Estimates, from a fitted model

Columns: ML-estimated enthalpy of formation [eV/atom]; ML-estimated melting point [kelvins]
PrCdO3 (praseodymium cadmium oxide), -2.5 1750
Na2K2P2O5, -2.3 1013
YFe intermetallic, -0.05 1405
TeI2, -0.09 544
Rb3AsO4, -2.0 1240
BiS0.3O0.7Br, -1.0 810
rhombohedral Bi2Se1.84Te1.16 (space group R-3m), -0.24 924
EuCBr6, -1.0 529